ML estimates for known or invented materials

an ML model of a dielectric-dependent hybrid + spin-orbit coupling run on SrHfₓSn₁₋ₓO₃ (x = 0.25)/PbTiO₃ interface, pseudomorphic on SrTiO₃(001) (remark: this method failed a lab check) finished: conduction band offset of the second layer with respect to the first layer = -1.5 eV
an ML model of a dielectric-dependent hybrid + spin-orbit coupling run on SrZrₓTi₁₋ₓO₃ (x = 0.5)/KₓAg₁₋ₓTaO₃ (x = 0.5) interface, pseudomorphic on AgTa₀.₂₅Nb₀.₇₅O₃(001) (remark: this method failed a lab check) finished: conduction band offset of the second layer with respect to the first layer = -0.7 eV
an ML model of a dielectric-dependent hybrid + spin-orbit coupling run on NaNbO₃/AgSbO₃ interface, pseudomorphic on SrTiO₃(001) (remark: this method failed a lab check) finished: conduction band offset of the second layer with respect to the first layer = -1.8 eV
an ML model of a dielectric-dependent hybrid + spin-orbit coupling run on KₓAg₁₋ₓTaO₃ (x = 0.5)/SrSnO₃ interface, pseudomorphic on PbSnO₃(001) (remark: this method failed a lab check) finished: conduction band offset of the second layer with respect to the first layer = 0.0 eV
an ML model of a dielectric-dependent hybrid + spin-orbit coupling run on AgNbO₃/KTaO₃ interface, pseudomorphic on Sr₀.₅Pb₀.₅SnO₃(001) (remark: this method failed a lab check) finished: conduction band offset of the second layer with respect to the first layer = 0.7 eV
an ML model of a dielectric-dependent hybrid + spin-orbit coupling run on KTaO₃/LaₓY₁₋ₓScO₃ (x = 0.5) interface, pseudomorphic on SrZr₀.₂₅Ti₀.₇₅O₃(001) (remark: this method failed a lab check) finished: conduction band offset of the second layer with respect to the first layer = 2.7 eV
an ML model of a dielectric-dependent hybrid + spin-orbit coupling run on NaTaO3/PbTi0.5Ge0.5O3 on SrTiO3(001) (remark: this method failed a lab check) finished: conduction band offset of the second layer with respect to the first layer = 0.0 eV
an ML model of a dielectric-dependent hybrid + spin-orbit coupling run on β-AlₓIn₁₋ₓGaO₃ (x = 0.5)/β-(AlₓGa₁₋ₓ)₂O₃ (x = 0.75) interface, pseudomorphic on β-Ga₂O₃(001) (remark: this method failed a lab check) finished: conduction band offset of the second layer with respect to the first layer = 1.3 eV
an ML model of a dielectric-dependent hybrid + spin-orbit coupling run on β-(InₓGa₁₋ₓ)₂O₃ (x = 0.25)/β-Al₀.₂₅In₀.₂₅Ga₁.₅O₃ interface, pseudomorphic on β-Al₀.₅Ga₁.₅O₃(010) (remark: this method failed a lab check) finished: conduction band offset of the second layer with respect to the first layer = 0.5 eV
an ML model of a dielectric-dependent hybrid + spin-orbit coupling run on β-Al₀.₇₅In₀.₅Ga₀.₇₅O₃/β-Al₁.₅In₀.₂₅Ga₀.₂₅O₃ interface, pseudomorphic on β-Fe₂O₃(010) (remark: this method failed a lab check) finished: conduction band offset of the second layer with respect to the first layer = 1.0 eV
an ML model of a dielectric-dependent hybrid + spin-orbit coupling run on Sr₀.₅Pb₀.₅Zr₀.₂₅Sn₀.₇₅O₃/BaₓSr₁₋ₓTiO₃ (x = 0.5) interface, pseudomorphic on Sr₀.₅Pb₀.₅Sn₀.₇₅Ti₀.₂₅O₃(001) (remark: this method failed a lab check) finished: conduction band offset of the second layer with respect to the first layer = -1.4 eV
an ML model of a dielectric-dependent hybrid + spin-orbit coupling run on β-AlₓIn₁₋ₓGaO₃ (x = 0.75)/β-(AlₓGa₁₋ₓ)₂O₃ (x = 0.75) interface, pseudomorphic on β-AlGaO₃(2̄01) (remark: this method failed a lab check) finished: conduction band offset of the second layer with respect to the first layer = 0.8 eV